Rough figures, taken from calculations and perturbed at random

c-BN, complex formed by a vacant B site and O replacing N by approximate HSE (remark: v_B(-3) may not be converged) → binding energy (positive if they attract) (Fermi level at the conduction band's bottom) 3.39 eV
wurtzite GaN [P63mc], O on N's site next to a vacancy of Ga by approximate HSE → binding energy (positive if they attract) (between neutral defects) 3.09 eV
bixbyite In2O3, complex formed by a vacant In site and Zn replacing In by approximate HSE (remark: the host may rearrange around Zn_In–v_In(+1); the host may rearrange around Zn_In–v_In(0)) → transition level above valence band (+1/0) 0.96 eV
ferroelectric orthorhombic HfO2, complex formed by H at an interstitial site and Ta replacing Hf by approximate HSE → transition level above valence band (-2/-3) 5.2 eV